Provenance: each value below was estimated by a machine-learned model emulating the named method, and none was calculated or measured. Some random noise has been added.

For the 1NN complex of a single W interstitial with F substituting for O in rutile TiO2, surrogate HSE06 gives the neutral-pair binding energy as -0.4 eV.
In the surrogate r2SCAN description of Fe at an interstitial site at an interface site in the TaNi3/Si(001) stack (remark: an idealized interface), the interface segregation energy (referenced to the dopant inside the semiconductor, negative if the best interface site attracts it) is -2.0 eV.
Property: pair binding energy (neutral charge states, negative if unbound); system: Cd at a site normally held by Si immediately neighbouring the Fe_i defect in 4H-SiC; surrogate HSE06 value: 3.05 eV.
In surrogate r2SCAN, the relaxed work of separation (cost per unit area of detaching the film, with the impurity on the more favourable face) associated with the Au(001)/MnP-type IrSi(011) interface after the addition of S at 0.57 monolayer coverage (remark: not checked against measurements) is 0.46 J/m².
For the first-neighbour pair formed by P occupying one Se site and the Cu-on-W substitution in bulk 2H-WSe2, surrogate HSE06 gives the association energy (energy released on pairing, with all species neutral) as 0.34 eV.
